Learned estimates of DFT results for real and hypothetical materials

* Hf9N16Si3 (P31c, trigonal): ML-r2SCAN, quasi-harmonic to first order mean linear thermal expansion coefficient at 300 K from r2SCAN 6.0 ×10⁻⁶ K⁻¹
* PdTe2Zr (P-3m1, trigonal): ML-r2SCAN Drude plasma frequency 2.43 eV
* Ag(110) contact to ML WSSe (S side down): ML-r2SCAN+rVV10 with HSE06 band edges (remark: this method failed a lab check) n-type barrier height 0.29 eV
* Al4Pd5Si (P4/mmm, tetragonal): ML-r2SCAN heat of formation -0.76 eV/atom
* Cd4SSeTe2 (I-42m, tetragonal), point defect F(Te): an ML model of the study of a defect (r2SCAN+rVV10, against HSE06's band edges) (remark: further charges may be stable) formation energy of the defect with the Fermi level at mid-gap, under growth conditions that favour it 0.87 eV
* zircon-type NbBO4(110)/cubic antiperovskite Sr3BiN(110): ML-r2SCAN+rVV10 with HSE06 band edges valence band step from Sr3BiN to NbBO4 -4.00 eV
* Br5Rh5S3Se2 (Pnc2, orthorhombic): ML-r2SCAN and r2SCAN+rVV10 ε∞ 10.8
* AsO11PRe2 (Pmmn, orthorhombic): ML-HSE06 ε∞ 3.30
* Na3Nb3O14Tl6Zn2 (P1, triclinic): ML-r2SCAN heat of formation -1.88 eV/atom
* copper containing dissolved manganese at 500 kelvin: ML-r2SCAN intergranular segregation free energy -0.24 eV
* orthorhombic ScAlN2(100) [wurtzite (11-20)]/hexagonal ZnO(10-10): ML-r2SCAN+rVV10 with HSE06 band edges valence band step from ZnO to ScAlN2 1.07 eV
* Al3As2Na2Rb7Sb4 (Ibam, orthorhombic), 300 K: ML-r2SCAN+rVV10 lattice contribution to thermal conductivity in the isotopically pure limit 0.71 W/m-K
* LuRhS3 (Pnma, orthorhombic), (001) surface, from the bulk band edges: ML-r2SCAN E_vac − E_VBM 5.82 eV
* Ca12Rh5Bi (Immm): ML-r2SCAN estimated band gap 0.00 eV
* Ru(0001) contact to ML BiOBr: ML-r2SCAN+rVV10 rigid work of separation 0.61 J/m2
* a-In–Sr–O (25.3 at.% In, 18.3 at.% Sr and 56.3 at.% O): ML-r2SCAN (remark: a learned potential made the glass) static dielectric constant 14.3
* FLaRaSe2 (P1, triclinic), (001) surface: ML-r2SCAN+rVV10 surface formation energy 0.56 J/m2
* B2 TmTl(111)/orthorhombic MoO3(100): ML-r2SCAN+rVV10 with HSE06 band edges (remark: this method failed a lab check; 4f levels left out) n-type barrier height 0.15 eV
* a-Na–Ti–Al–O (32.2 at.% Na, 12.6 at.% Ti, 5.5 at.% Al and 49.6 at.% O): ML-r2SCAN (remark: a learned potential made the glass) static dielectric constant 9.9
* a-Si–Ga–O (31.6 at.% Si, 2 at.% Ga and 66.3 at.% O): ML-r2SCAN (remark: a learned potential made the glass) static dielectric constant 3.95
* BaxPb1−xZrO3 (x = 0.5)/KTaxSb1−xO3 (x = 0.25) heterojunction on a (001) LaScO3 substrate: an ML model of a dielectric-dependent hybrid + spin-orbit coupling (remark: this method failed a lab check) valence band step from KTa0.25Sb0.75O3 to Ba0.5Pb0.5ZrO3 1.00 eV
* NaBiMo4O14 (I4), Na and Bi on each other's sites, charge: 0: ML-r2SCAN site-exchange energy for two neighboring atoms 0.40 eV
* Ga2Rh3Ru3Sc3Zr3 (Cmcm, orthorhombic): ML-r2SCAN, quasi-harmonic to first order mean linear thermal expansion coefficient at 300 K from r2SCAN 8.5 ×10⁻⁶ K⁻¹
* ZnSe/InAs1−xSbx (x = 0.625) heterojunction on a (001) GaAs substrate: ML-HSE06 + spin-orbit coupling (remark: this method failed a lab check) conduction band step from ZnSe to InAs0.375Sb0.625 -0.61 eV
* cubic RhSi(100)/tetragonal NbO2(101): ML-r2SCAN+rVV10 with HSE06 band edges (remark: this method failed a lab check) n-type barrier height 0.41 eV
* AlBeN8PTa2Zn2 (P2_1/c, monoclinic): ML-r2SCAN hole effective mass mh* 1.46 m_e
* a-La–Ta–Zr–O–N (24.6 at.% La, 11.1 at.% Ta, 4 at.% Zr, 35.6 at.% O and 24.7 at.% N): ML-r2SCAN with HSE06's shift (remark: a learned potential made the glass; this method failed a lab check) estimated optical band gap (Tauc) 3.32 eV
* PdSeO3 (P21/m), F on O's site: ML-DD-RSH-CAM (remark: further charges may be stable) ε(+/0) − Ev 2.17 eV
* Fe2GaCrO6 (Cm): ML-r2SCAN+U+rVV10 hole effective mass mh* 4.9 m_e
* amorphous In42Si39Ta19 oxide: ML-r2SCAN+rVV10 (remark: a learned potential made the glass) density 5.35 g cm⁻³
* Ag2InBS4 (I41/amd): ML-r2SCAN shear modulus of elasticity 19.9 GPa
* amorphous As35Zn17Se44Te4: ML-r2SCAN+rVV10 (remark: a learned potential made the glass) formation energy -0.19 eV/atom